Provenance: each value below was estimated by a machine-learned model emulating the named method, and none was calculated or measured. Some random noise has been added.

For the NiAl(110)-on-WB(112) (α-MoB structure) interface carrying 2.6e14 atoms/cm² of Zr (remark: this method has passed no lab check, and failed one on pairs that react), the work of separation after relaxation expected from estimated r2SCAN+rVV10 is 2.4 J/m².
The estimated r2SCAN+rVV10 interfacial work of separation (both surfaces relaxed, impurity retained by the one that binds it more strongly) for 4H-type SiC(11-20) covered first with Al at an areal density of 12.1 nm^-2 and then with In(101) (remark: this method failed its lab check) is 1.3 J/m².
With estimated r2SCAN, the work of separation (relaxed separated slabs minus the joined interface, per unit area, with the impurity on its preferred side) for the Fe(110)-on-CuAl2-type Ni2B(101) interface carrying 7.9e14 S atoms per square centimetre (remark: not checked against measurements) is 1.7 J/m².
For a system consisting of the In(101)/TeO2(101) (paratellurite structure) interface after the addition of 8.1e14 S atoms per square centimetre (remark: not checked against measurements), the estimated r2SCAN relaxed work of separation (impurity left on the energetically preferred surface) is 0.5 J/m2.
What does estimated r2SCAN+rVV10 give for the interfacial work of separation of the Cu(001)/SiO2(101) (α-cristobalite structure) junction incorporating P at 6.1 atoms per nm² (remark: this method failed a lab check: a work of adhesion's change between two substrates)? 0.3 J/m².
Estimated relaxed work of separation for an overlayer of Ag(111) on Ta-ended tungsten carbide-type TaN(0001) with 3.8 atoms/nm² of C at the buried interface (remark: not checked against measurements) (estimated r2SCAN): 2.50 J/m2.
[estimated r2SCAN] The relaxed work of separation (impurity left on the energetically preferred surface) for the Pd(001)/polar orthorhombic hafnia-type HfO2(210) interface after the addition of C at an areal density of 13.1 nm^-2 (remark: not checked against measurements) is 1.02 J/m2.
Within estimated r2SCAN+rVV10, the relaxed separation work for Os(0001) on β-gallia-type Ga2O3(100) with H at a coverage of 3/4 ML between them (remark: this method failed a lab check: a work of adhesion's change between two substrates) comes to 0.6 J/m2.
The relaxed work of separation (cost per unit area of detaching the film, with the impurity on the more favourable face) for the CoAl(110)/C54-type TiSi2(001) interface after the addition of S at 11.5 atoms per nm² (remark: this method has passed no lab check, and failed one on pairs that react), according to estimated r2SCAN+rVV10, is 1.59 J/m2.
The work of separation after relaxation obtained with estimated r2SCAN for WSi-ended W5Si3-type W5Si3(110) coated with NiAl(110), with 1.0e15 F atoms per square centimetre at the boundary (remark: not checked against measurements) is 0.3 J/m2.
Going by estimated r2SCAN+rVV10, the relaxed interfacial work of separation for the Zn(0001)/Ti-ended 211 MAX-type Ti2AlC(0001) interface with C at an areal density of 10.6 nm^-2 (remark: this method has passed no lab check, and failed one on pairs that react) should be 2.55 J/m².
Estimated interfacial work of separation for Sn-ended orthorhombic perovskite-type SrSnO3(010) coated with Co(0001), with a sheet density of 1.3e15 Zr atoms per cm² at the boundary (remark: this method failed a lab check: a work of adhesion's change between two substrates) (estimated r2SCAN+rVV10): 4.6 J/m².
Estimated r2SCAN+rVV10 interfacial work of separation for Pd(001) on YTaO4(010) (M′-fergusonite structure) with F at 0.79 monolayer coverage where the two meet (remark: this method failed a lab check: a work of adhesion's change between two substrates): 0.95 J/m2.
Here the interfacial work of separation for the Ti(0001)/LaScO3(010) (orthorhombic perovskite structure) stack with N at an areal density of 8.2 nm^-2 between the layers (remark: not checked against measurements) is given by estimated r2SCAN as 2.2 J/m².
Entry for the TiN(001)/Al-ended 211 MAX-type V2AlC(0001) junction incorporating P impurities at 1.3e15 cm⁻² (remark: not checked against measurements): estimated r2SCAN interfacial work of separation (both surfaces relaxed, impurity retained by the one that binds it more strongly) = 1.12 J/m2.
Note on W(110) on α-cristobalite-type SiO2(111) with Cr at an areal density of 5.7 nm^-2 trapped beneath the film (remark: not checked against measurements): relaxed interfacial work of separation with estimated r2SCAN is about 1.5 J/m2.
